ML estimates:

With ML-r2SCAN+rVV10 with HSE06 band edges, we obtain for a N-for-S substitution in RbDyS$_{2}$ (R$\bar{3}$m, rhombohedral) (remark: further charges may be stable; 4f levels left out) an acceptor level (0/−1) above E$_{v}$ of 0.89 eV.

Calculations on B on Sr's site in Sr4CaO5 (P3m1) with ML-r2SCAN with HSE06 band edges (remark: further charges may be stable) yield an acceptor level (0/−1) above E$_{v}$ of 4.17 eV.

With ML-HSE06, we obtain for As on Te's site in HgCd7Te8 (F-43m) (remark: further charges may be stable) an acceptor level (0/−1) above E$_{v}$ of 0.12 eV.

Calculations on F on Se's site in Na2Se (Fm-3m) with ML-HSE06 (remark: further charges may be stable) yield an acceptor level (0/−1) above E$_{v}$ of 3.21 eV.

Calculations on an Al-for-Si substitution in Rb$_{6}$Si$_{2}$S$_{7}$ (P2$_{1}$/c, monoclinic) with ML-r2SCAN with HSE06 band edges (remark: further charges may be stable) yield an acceptor level (0/−1) above E$_{v}$ of 1.41 eV.

Calculations on interstitial Br in Tl$_{2}$InAuIBr$_{6}$ (C2/m, monoclinic) with ML-r2SCAN+rVV10 with HSE06 band edges (remark: further charges may be stable) yield an acceptor level (0/−1) above E$_{v}$ of 0.80 eV.

With ML-HSE06, we obtain for Te on Cd's site in Cd5Co2TeS7 (C2) (remark: further charges may be stable) an acceptor level (0/−1) above E$_{v}$ of 1.39 eV.

Calculations on a C-for-N substitution in Mg$_{2}$VN$_{3}$ (Cmc2$_{1}$, orthorhombic) with ML-HSE06 (remark: further charges may be stable) yield an acceptor level (0/−1) above E$_{v}$ of 1.30 eV.

With ML-r2SCAN with HSE06 band edges, we obtain for N on O's site in BaAu2O4 (I41/a) (remark: further charges may be stable) an acceptor level (0/−1) above E$_{v}$ of 2.48 eV.

With ML-HSE06, we obtain for Br vacancy in GaTeBr (Pnnm) (remark: further charges may be stable) an acceptor level (0/−1) above E$_{v}$ of 1.60 eV.

Calculations on a W-for-S substitution in Cu$_{2}$Al$_{2}$Te$_{3}$S (C2, monoclinic) with ML-r2SCAN+rVV10 with HSE06 band edges (remark: further charges may be stable) yield an acceptor level (0/−1) above E$_{v}$ of 1.06 eV.

With ML-r2SCAN with HSE06 band edges, we obtain for a Rh-for-Mg substitution in MgZrN$_{2}$ (I4$_{1}$/amd, tetragonal) (remark: further charges may be stable) an acceptor level (0/−1) above E$_{v}$ of 1.57 eV.